Estimated by a model fitted to DFT

Fd-3m LaRh2(100) on Fm-3m LaN(100) | ML-predicted r²SCAN+rVV10 (remark: this method failed a lab check: work of separation) | work of separation 2.33 J/m²
hexagonal ZrB$_{2}$(11$\bar{2}$0) covered by tetragonal Ir$_{3}$Si(101) | ML-predicted r²SCAN+rVV10 | work of separation 4.96 J/m²
cubic BP(100) covered by cubic PbTiO$_{3}$(100) | ML-predicted r²SCAN+rVV10 | work of separation 2.04 J/m²
pyrite-type RuTe$_{2}$(100) covered by orthorhombic ThSe$_{2}$(100) | ML-predicted r²SCAN+rVV10 | work of separation 0.6 J/m²